Estimates, from a fitted model

For each compound: ML-estimated Debye temperature [kelvin]; ML-estimated heat conductivity [W/(m K)]; ML-estimated volume per atom [Å³]; ML-estimated heat of formation [eV/atom]; ML-estimated Hill shear modulus [GPa]
YbVIrO6: 355, 4.32, 12.0, -2.3, 54
TbMgSi: 370, 11.6, 22, -0.65, 53
La$_{9}$Fe$_{4}$Cd$_{5}$: 164, 3.60, 27, -0.16, 16.4
Dy$_{2}$Al$_{2}$Zn$_{3}$Ag: 310, 25.6, 19.0, -0.45, 45.5
Ge$_{0.26}$LaNi$_{2}$P$_{1.74}$: 410, 11.8, 15.7, -1.0, 67
SmCo₃Ca₄O₁₂ (samarium cobalt calcium oxide): 505, 2.41, 11.8, -2.4, 62
Fe$_{2.1}$Ni$_{0.9}$P: 424, 8.1, 11.4, -0.40, 74
CoCu$_{2}$WSe$_{5}$: 201, 3.33, 22, -0.35, 19.8
K$_{5}$GeAs$_{3}$: 195, 1.00, 32, -0.54, 9.3
Ba$_{3}$Al$_{3}$Ni$_{5}$: 216, 10.1, 22, -0.32, 21.1
EuCe$_{1.2}$La$_{0.8}$S$_{4}$: 268, 1.04, 25, -2.4, 32.9
TiRuAl: 445, 13.9, 14.8, -0.65, 83
BaTb$_{2}$O$_{4}$: 370, 1.98, 15.9, -3.6, 61
SrCo$_{2}$: 237, 13.2, 18.0, 0.11, 25.3
SrNiBi2 (space group Pnma): 183, 9.9, 27, -0.49, 23.8
SrCo$_{0.3}$Ni$_{1.7}$As$_{2}$: 249, 13.8, 18.4, -0.68, 32.8
KGa2Rh: 212, 22.4, 23, -0.42, 19.2
Bi(CuSe)$_{3}$: 169, 0.483, 21, -0.25, 14.1
Nb$_{0.97}$Zr$_{0.03}$B$_{2}$: 852, 89, 9.0, -0.76, 220
HfMnNbAlV: 348, 9.5, 16.1, -0.28, 70
In$_{0.9}$Ga$_{0.1}$: 122, 48.1, 25, -0.04, 7.7
MgSb$_{3}$: 196, 4.90, 29, -0.20, 19.2
Cr$_{1.2}$Fe$_{0.8}$As: 354, 4.35, 13.2, -0.23, 58
Hf$_{2}$Si$_{2}$Ni$_{3}$: 394, 9.8, 13.9, -0.8, 98